Ba(110) coating on ZnF₂(100) / ML-r2SCAN+rVV10 with HSE06 band edges / ΦBn 0.3 eV
NdHg(110) on top of Ge₂Sb₂Te₅(0001) / ML-r2SCAN+rVV10 with HSE06 band edges (remark: this method failed a lab check; 4f levels left out) / ΦBn 0.0 eV
hexagonal CdSe(0001)A/HgCdTe₂(001) [zincblende (100)] interface / ML-r2SCAN+rVV10 with HSE06 band edges / ΔEv (film relative to the substrate) -0.5 eV
single-layer GaTe supported on Ru(112̄0) / ML-r2SCAN+rVV10 / energy per unit area to separate the interface into unrelaxed slabs 2.3 J m⁻²
Ca₃S(010) (Cmcm, no. 63) / ML-r2SCAN+rVV10 / surface energy γ 0.5 J m⁻²
beta-BeO, Clᵢ defect, at the chemical potential limit most favorable to the defect / ML-r2SCAN with HSE06 band edges (remark: further charges may be stable) / defect formation enthalpy with the Fermi energy at midgap 7.6 eV
non-crystalline B₁₉.₁Ge₁₂.₄Al₆O₆₂.₅ / ML-r2SCAN+rVV10 (remark: a learned potential made the glass) / energy of formation ΔEf -2.3 eV atom⁻¹
monolayer InSe on Sb(01-12) / ML-r2SCAN+rVV10 with HSE06 band edges (remark: this method failed a lab check) / ΦBn 0.3 eV
Zn0.5Cd0.5Se/InP on GaAs(110) / ML-HSE06 + spin-orbit coupling (remark: this method failed a lab check) / ΔEc (second layer relative to the first layer) 0.1 eV
Pt₃Si₂ (R3̄c, no. 167), platinum–silicon anti-site defect pair, charge: 0 / ML-r2SCAN / total energy change on exchanging the positions of two nearby atoms 2.6 eV
Rb₆Pb₄W₅O₂₂ (P1, no. 1) / ML-r2SCAN / r2SCAN electronic dielectric constant 3.2
non-crystalline germanium-arsenic-selenium-sulfur (38 at.% Ge, 10 at.% As, 21 at.% Se and 31 at.% S) / ML-r2SCAN+rVV10 (remark: a learned potential made the glass) / energy of formation ΔEf -0.2 eV atom⁻¹
BeZn₄Hg₃Se₂S₆ (P2₁/m, no. 11) / ML-r2SCAN+rVV10 (remark: without LO-TO splitting) / maximum zone-center phonon frequency (no LO-TO splitting) 535 1/cm
non-crystalline arsenic-tellurium-sulfur (10 at.% As, 72 at.% Te and 18 at.% S) / ML-HSE06 (remark: a learned potential made the glass) / predicted band gap Eg excluding band-tail states 1.3 eV
Tm4Cu4WSe4O8 (R3) / ML-r2SCAN+U (remark: 4f levels left out) / predicted band gap 0.5 eV
Sb25O38 (P-1) / ML-r2SCAN / valence-band hole effective mass 11 m0
YIrPtSi₂ (P4/nmm, no. 129) / ML-r2SCAN / bulk modulus B 181 GPa
Ti3MoAu (Cmcm), (010) surface / ML-r2SCAN / surface energy γ 2.0 J m⁻²
MoRh₆Ga(110) (P4/mmm, no. 123) / ML-r2SCAN / electron work function 4.5 eV
K2(H6SeO6)(NO3)2·2H2O (P21/c) / ML-r2SCAN / electron effective mass 6 m0
Au(111) on top of PbBr₂(100) / ML-r2SCAN+rVV10 with HSE06 band edges (remark: this method failed a lab check) / ΦBn 1.3 eV
Zr₃Al deposited on a-HfO₂ / ML-r2SCAN (remark: a learned potential made the glass) / work per unit area to separate the interface without relaxation 3.3 J m⁻²
amorphous Si–Zr–Ca–B–O–N (21 at.% Si, 7.8 at.% Zr, 6.2 at.% Ca, 3.9 at.% B, 44 at.% O and 17.1 at.% N) / ML-r2SCAN+rVV10 (remark: a learned potential made the glass) / energy of formation ΔEf -2.6 eV atom⁻¹
Zn₄MnSe₄S (Imm2, no. 44) / ML-r2SCAN / shear modulus of elasticity 27 GPa
single-layer Bi₂Te₃ supported on Ag(100) / ML-r2SCAN+rVV10 / energy per unit area to separate the interface into unrelaxed slabs 0.8 J m⁻²
RbAuSiS₃ (C2/m, no. 12), temp. 300 K / ML-r2SCAN / isotopically pure lattice thermal conductivity 0.9 W/m-K
amorphous SiO2/HfO2 with an oxide layer of 50% Ca and 50% Dy / ML-r2SCAN (remark: a learned potential made the glass; this method failed a lab check; the HfO2 is largely crystalline) / ΔVth -0.66 V
NiGaCrO4 (P4122) / ML-HSE06 / predicted band gap 4.4 eV
CaCs₆F₈ (R3̄, no. 148) / ML-HSE06 / ion-clamped dielectric constant 2.2
P21/m Pt6Si5(001) on P42/mnm ZnF2(100) / ML-r2SCAN+rVV10 with HSE06 band edges (remark: this method failed a lab check) / ΦBn 1.4 eV
Sc₄N₃H (R3̄m, no. 166) / ML-r2SCAN / plasma energy 3.4 eV
Nd₂S₃(101)/BaSnO₃(110) interface / ML-r2SCAN+rVV10 with HSE06 band edges (remark: 4f levels left out) / ΔEv (film relative to the substrate) 2.2 eV